Estimates, from a fitted model

# ML-estimated shear modulus [gigapascals]; ML-estimated Debye characteristic temperature [kelvin]; ML-estimated ΔH_f [eV/atom]
Y11Ni4Ge9, 54, 347, -0.91
RbNaI2, 6.2, 126, -1.59
Ti2CrN, 96, 552, -0.96
LiCaF3 (Pm-3m), 44.7, 550, -3.81
MnAlRh2, 84, 363, -0.72
Ta0.5Al0.5, 91, 365, -0.29
MoN2, 186, 745, -0.25
P2IrSe, 79, 354, -0.61
CaPdO3, 77, 491, -1.70
HfAlCu2, 59, 313, -0.37
Se0.97S0.03, 9.3, 149, 0.03
Tb4Ge2N2O7, 55, 392, -2.79
ErMoRu, 51, 260, -0.26
Mg2Ru, 39.7, 342, -0.10
Mg1.94Ca0.06Si, 46.8, 563, -0.24
Ge2Se3Cl2, 8.1, 157, -0.58